Surrogate-model predictions

tetragonal Nb4N5(100) covered by rhombohedral Ti2O3(11-20)
functional: ML-estimated r2SCAN+rVV10
separation work: 1.75 J/m^2

Ce(001)/MgB2(10−11) (aluminium diboride structure)
functional: ML-estimated r2SCAN+rVV10
remark: this method has passed no lab check, and failed one on pairs that react
ideal work of separation (W_sep): 2.71 J/m^2

cubic ZrO2(111) covered by hexagonal Zr(10-10)
functional: ML-estimated r2SCAN+rVV10
remark: this method failed a lab check: work of separation
separation work: 1.86 J/m^2

L12 HfIr3(111) covered by cubic V3Si(111)
functional: ML-estimated r2SCAN+rVV10
separation work: 4.9 J/m^2